Output of a DFT surrogate (not simulated directly)

Calculations on Y2ZrBa3 (P4/mmm, #123) with ML-r2SCAN yield an imaginary part of the dielectric constant due to interband transitions at 2 eV of 13.1.

Calculations on AlF3 (aluminum fluoride) (P6_3/m, #176) with ML-r2SCAN shifted to the HSE06 gap yield a long-wavelength refractive-index anisotropy of 0.0027.

With ML-r2SCAN, we obtain for ZrPd3Ti2 (P6mm, #183) a reflectivity (633 nm) of 55.3 %.

With ML-r2SCAN, we obtain for Sc3RhO6 (I4) an electron density-of-states effective mass of 4.1 m_e.

With ML-r2SCAN+rVV10 shifted to the HSE06 gap, we obtain for Ag2TlInI6 (R-3, #148) a RI at 589 nm of 2.53.

Calculations on Ti12Al3Ge (P-4m2) with ML-r2SCAN yield a ħω_p,min of 2.16 eV.

With ML-r2SCAN, we obtain for Sr2Ag3Al4Ge (P-4m2) a ħω_p,min of 3.32 eV.

With ML-r2SCAN, we obtain for Sr2Mg4In3Ga6Au (R32, #155) a total solar absorptance of an opaque surface of 33.2 %.

Calculations on SbSCl (antimony sulfochloride) (Pnma, #62) (at a temperature of 300 K) with ML-r2SCAN+rVV10 yield a median group velocity of heat-carrying phonons of 1.76 km/s.

Calculations on Pb2UO5 (C2/c) with ML-r2SCAN yield an elastic modulus c13 of 34 GPa.

Calculations on Nb7S5 (C2/m, #12) with ML-r2SCAN yield a Debye temp. of 412 K.

With ML-r2SCAN+rVV10, we obtain for Nd2YScTe4 (R3m, #160) a √⟨v_F²⟩ of 5.58 ×10⁵ m/s.

Calculations on YAu3Al7 (R-3c) with ML-r2SCAN yield a total solar absorptance of an opaque surface of 42.6 %.

Calculations on Cs2UI4F2 (C2/m, #12) with ML-r2SCAN+U yield an energy separation to the next conduction band of the same spin of 0.09 eV.

With ML-r2SCAN, we obtain for Ge(SbS4)F (Pnma, #62) a hole DOS mass mdh of 3.07 m_e.

Calculations on Ca3Ac4MgSn4IBr3 (R3m, #160) with ML-r2SCAN+rVV10 shifted to the HSE06 gap yield an ideal solar cell efficiency for a 0.5 μm thick absorber with direct absorption only of 11.3 %.

With ML-r2SCAN+rVV10, we obtain for a film of CaSe(100) (Fm-3m) on AgGaS2(110) (I-42d) an interface dipole (ID) of -1.45 eV.

With ML-r2SCAN, we obtain for Cu5MgSi (P4/mmm, #123) a reflectivity at the dip of 46.1 %.

With ML-r2SCAN, we obtain for Sr3PdAg3 (C2/m) a negative of the ratio of the real to the imaginary part of the permittivity at 633 nm of 0.48.

Calculations on Hg16H20Fe4MoN4O20 (I-42m) with ML-r2SCAN+rVV10 shifted to the HSE06 gap yield a refractive index for 589 nm light polarised normal to the c axis of 2.68.

Calculations on Sc2Mg3Ga3 (Pm, #6) with ML-r2SCAN yield a reflectivity (550 nm) of 58.1 %.

With ML-r2SCAN+rVV10, we obtain for NaTlPb2Se4 (R-3m, #166) a reflectivity at the dip of 31.4 %.

With ML-r2SCAN, we obtain for UOI4 (R3m, #160) a vibrational frequency with the highest IR intensity of 476 cm⁻¹.

With ML-r2SCAN+U, we obtain for LiCo3NiO8 (P1, #1) an energy separation to the next conduction band of the same spin of 0.10 eV.

Calculations on Nb2PdZnGa (P2_1/m, #11) with ML-r2SCAN yield a real part ε1 of the complex permittivity for 633 nm light of -0.1.

With ML-r2SCAN, we obtain for Y3ZnGa3Sn2 (P-62m, #189) a maximum ρλ over the transport axes of 30.7 ×10⁻¹⁶ Ω m².

With ML-r2SCAN, we obtain for Zr7GeO16 (P1, #1) an electron polaron binding energy Ep of 315 meV.

Calculations on Ru2AlSn (P63/mmc) with ML-r2SCAN+rVV10 yield an energy of the lowest non-ferromagnetic order relative to the ferromagnetic state of 0 meV per magnetic atom.

With ML-r2SCAN, we obtain for CsZn13 (Fm-3c, #226) a CIELAB lightness of 87.0.

With ML-r2SCAN, we obtain for CuS2O7 (P-1, #2) a hole DOS mass mdh of 10.0 m_e.

With ML-r2SCAN, we obtain for SrNi2GeSb (I4mm, #107) an imaginary part of the dielectric constant due to interband transitions at 3 eV of 8.7.

Calculations on HoTaAl (R-3, #148) with ML-r2SCAN yield a total solar absorptance of an opaque surface of 41.7 %.